# ML estimates for real and hypothetical materials

Compound, Space group, Theory, ε2 at 0.5 eV excluding the intraband (Drude) term
ZrRuCu, Pnma, ML-r²SCAN, 60
Y2Ni4Ga3, Cmce, ML-r²SCAN, 89
Mg8Ni8Sn21Ge3, C2/m, ML-r²SCAN, 102
Cu4Y5C, "P4/mmm, No. 123", ML-r²SCAN, 65
Ru2Sc2Au, "P4/mbm, No. 127", ML-r²SCAN, 53
Au4Sr2Ca3, "C2/m, No. 12", ML-r²SCAN, 69
ZnAuPdHf, "I-4m2, No. 119", ML-r²SCAN, 57
La2Zn4F3Ge, Immm, ML-r²SCAN, 24.7
Pt2AgCuRa2Se4, "Cm, No. 8", ML-r²SCAN, 7.9
In3GaNb12, "Pmmm, No. 47", ML-r²SCAN, 113
Pd4TaScSi2, "Amm2, No. 38", ML-r²SCAN, 36.1
Sr2ZnAl, R3m, ML-r2SCAN+rVV10, 45.3
In2Cu3Sr, "Cmcm, No. 63", ML-r²SCAN, 79
MgAg8Sb7Pd6Pt42, "P4/mmm, No. 123", ML-r²SCAN, 118
Bi2Ti2SrP, "C2/m, No. 12", ML-r2SCAN+rVV10, 23.4
Sr5Zn, "C2/m, No. 12", ML-r²SCAN, 64